Crystal	Space group	Method	Remark	Result
Fr2TlSbF6	Fm-3m	ML-r²SCAN	-	estimated minimum vertical band gap in the presence of SOC 2.57 eV
Sb4PdO7	C2/m	ML-r²SCAN	-	estimated minimum vertical band gap in the presence of SOC 1.18 eV
TlAlTiSiO6	I41/a	ML-r2SCAN+U shifted to the HSE06 gap	-	optical constant n at 589 nm 1.88
SrHf2Au	R3m	ML-r²SCAN	-	average volume per atom 26.2 Å³/atom
La3YBr2Cl2O4	Pmm2	ML-r²SCAN	-	cohesive energy with SOC 6.06 eV per atom
ScZrLa2N4	P2/m	ML-r²SCAN	-	absorption cross section per unit volume of a small sphere in water from 700 to 1350 nm 25.7 μm²/μm³
La3PS3	R3c	ML-r²SCAN	-	calculated density 5.26 g/cm³
TiVSbO6	P-1	ML-r2SCAN shifted to the HSE06 gap	-	optical birefringence (λ → ∞) 0.128
Cs2AuNbS4	Fddd	ML-r2SCAN+rVV10	-	calculated density 4.58 g/cm³
Ba8Y12Mg5Zn2Sn3	R-3m	ML-r²SCAN	-	daylight transmission at 10 nm thickness 32.5 %
ScPtGe	P-62m	ML-r²SCAN	-	ratio of bulk to shear moduli (K/G) 2.21
La5CoGe3Ru3	P-1	ML-r²SCAN	-	unscreened plasma energy (minimum over polarisation directions) 1.65 eV
ScWSb2	P4/nmm	ML-r²SCAN	-	interband contribution to ε2 at 2 eV 22.8
Rb2TlBiF6	Fm-3m	ML-r2SCAN shifted to the HSE06 gap	-	Abbe no. 22.4
LaIr5/InAs(001) Schottky contact	-	ML-r2SCAN with HSE06 band edges	this method failed a lab check	p-type Schottky barrier 0.78 eV
Mg2AlSn2SbAu2	P-6m2	ML-r²SCAN	-	elastic stiffness constant C44 16.2 GPa